Machine-learning estimates, not calculations

compound, symmetry, system, functional, remark, result
InGaZnO4 (IGZO), "P2/m, No. 10", "complex of nitrogen substituting for oxygen and lanthanum substituting for zinc (N_O–La_Zn), ordered alloy", ML-predicted hybrid DFT (HSE06), shallow levels aren't counted, transition level below conduction band (+5/+3) 2.35 eV
4H-silicon carbide, -, complex of strontium substituting for silicon and sulfur substituting for carbon (Sr_Si–S_C), ML-hybrid DFT (HSE06), shallow levels aren't counted, transition level below conduction band (+2/+1) 2.7 eV
cassiterite (tin dioxide), -, complex of a nickel interstitial and boron substituting for tin (Ni_i–B_Sn), surrogate hybrid DFT (HSE06), shallow levels aren't counted, transition level below conduction band (+2/+1) 2.27 eV
anatase titanium dioxide, -, complex of tin substituting for titanium and nitrogen substituting for oxygen (Sn_Ti–N_O), ML-predicted hybrid DFT (HSE06), shallow levels aren't counted, transition level below conduction band (+7/+5) 2.36 eV
zircon-type hafnium silicate, -, complex of a carbon interstitial and silicon on the hafnium site (C_i–Si_Hf), estimated hybrid DFT (HSE06), shallow levels aren't counted, transition level below conduction band (+4/+2) 4.99 eV
monoclinic HfO2, P21/c, P on Hf's site next to interstitial F, ML-predicted hybrid DFT (HSE06), shallow levels aren't counted, transition level below conduction band (+1/0) 4.75 eV
monoclinic gallium oxide, -, complex of a potassium interstitial and calcium substituting for gallium (K_i–Ca_Ga), estimated hybrid DFT (HSE06), shallow levels aren't counted, transition level below conduction band (+1/0) 3.68 eV
diamond cubic silicon, -, complex of a sodium interstitial and a substitutional sulfur impurity (Na_i–S_Si), surrogate hybrid DFT (HSE06), shallow levels aren't counted, transition level below conduction band (+1/0) 0.1 eV
HfZrO4 (HZO), "Pc, No. 7", "complex of tungsten substituting for hafnium and aluminum substituting for zirconium (W_Hf–Al_Zr), ordered alloy", surrogate hybrid DFT (HSE06), shallow levels aren't counted, transition level below conduction band (-2/-4) 0.49 eV